Output of a DFT surrogate for materials that may not exist (not first-principles results).

(001)-oriented orthorhombic GaSeBr surface in Pca2_1, #29 | ML-r²SCAN+rVV10 | surface energy 0.13 J/m2
(11-20)-oriented trigonal Pt2Ag surface in P-3m1, #164 | ML-r²SCAN | surface energy 1.61 J/m2
(0001)-oriented hexagonal Er3Ga4Te12 surface in P6_3/mmc, #194 | ML-r²SCAN | surface energy 0.07 J/m2
(2-1-11)-oriented trigonal Sc6HfZr2N6 surface in P-31m, #162 | ML-r²SCAN+rVV10 | surface energy 1.72 J/m2